| compound | space group | case | method | remark | ionization energy [eV] |
|---|---|---|---|---|---|
| Rb2Re6VCl18 | R-3 | (0001) surface, from the bulk band edges | ML-hybrid DFT (HSE06) | - | 5.67 |
| Li4Cr5F30 | P-1 | (11-1) surface, from the bulk band edges | ML-r2SCAN+U | - | 8.90 |
| BaTm2O4 (barium thulium oxide) | Pnma | (201) face, from the bulk band edges | ML-DFT (r2SCAN) | 4f levels left out | 4.89 |
| Cs2RbBr3 | P-3m1 | (01-14) surface, from the bulk band edges | ML-hybrid DFT (HSE06) | - | 6.37 |
| Bi2Mg7NiO11 (bismuth magnesium nickel oxide) | Aem2 | (100) face, from the bulk band edges | ML-r2SCAN+U | - | 4.21 |
| ZnPt3O6 (zinc platinum oxide) | Cmmm | (001) face, from the bulk band edges | ML-hybrid DFT (HSE06) | - | 6.48 |
| LiSb3O8 | C2/c | (110) face, from the bulk band edges | ML-DFT (r2SCAN) | - | 8.61 |
| Al3Sc3C2O5 | P63/mmc | (10-12) face, from the bulk band edges | ML-DFT (r2SCAN) | - | 3.92 |
| InAl2As3 (indium aluminum arsenide) | Cc | (010) face, from the bulk band edges | ML-hybrid DFT (HSE06) | - | 5.62 |
| Mg3WN4 (magnesium tungsten nitride) | Pmn21 | (110) face, from the bulk band edges | ML-DFT (r2SCAN) | - | 4.93 |
| BiLaNaKO5 | P4/nmm | (100) face, from the bulk band edges | ML-DFT (r2SCAN) | - | 4.80 |
| Rb3Tl3V3NiF18 | R-3 | (10-11) surface, from the bulk band edges | ML-r2SCAN+U | - | 4.91 |